# Machine-learning estimates for possibly hypothetical materials

Calculations on Mg3Co3N5 (P-1) with ML-r²SCAN yield a log moment slope with log volume of 1.01.